Estimates from a network trained on simulations for materials that may not exist (not first-principles results).

Crystal & Space group & Case & Functional & RPBE adsorption energy of C [eV] \\
\hline
Ag$_{3}$SbO$_{3}$ & Cmc2$_{1}$, #36 & (0 1 0) slab & ML-RPBE & 4.4 \\